| Formula | Symmetry | Functional | r2SCAN band gap without spin-orbit coupling [eV] |
|---|---|---|---|
| orthorhombic TlMgAsO4·6H2O | Pmn21, #31 | ML-DFT (r2SCAN) | 4.87 |